# Estimates from a network trained on simulations for possibly hypothetical materials

Task: estimate the ML-DFT (PBEsol) result for PdDy2Sn in Pnma.
Answer: compression modulus 80 GPa